# Values estimated by a neural network for possibly hypothetical materials (not first-principles results)

Sc2AlSe5 in P2_1/c was studied in ML-r2SCAN+rVV10, where its predicted E_gap equals 1.05 eV.

Sr3MnCo3NiGe3O15 in C2 was studied in ML-r2SCAN+U, where its predicted E_gap equals 1.32 eV.

Y3Au2Al in P4/mmm was studied in ML-r2SCAN, where its predicted E_gap equals 0.00 eV.

Within ML-rev-vdW-DF2, CuMgGaS3 in Cc is found to have a predicted E_gap of 1.06 eV.